Surrogate-model predictions

crystal  space group  case  method  migration barrier [eV]
zinc-blende ZnS  F-43m, cubic  migration of the N(S)–V(S) pair, q = +1  ML-r2SCAN  2.06
zircon-type HfSiO4  I41/amd, tetragonal  diffusion of interstitial arsenic, q = 0  ML-r2SCAN  0.55
zircon-type ZrSiO4  I41/amd, tetragonal  migration of the Te(O)–V(O) pair, q = +2  ML-predicted HSE06  3.39
SrTiO3  I4/mcm  W migration by the interstitial mechanism, tetragonal, charge +2  surrogate HSE06  2.02
4H-SiC  P63mc, hexagonal  diffusion of interstitial titanium, q = 0  ML-r2SCAN  2.47
La2O3  P-3m1  Pd migration by the interstitial mechanism, hexagonal, charge +4  ML-r2SCAN  1.82
Ge  -  diffusion of interstitial nickel, q = +2  ML-r2SCAN  0.46
ZnO  -  migration of the Sr(Zn)–V(Zn) pair, q = -2  ML-HSE06  1.49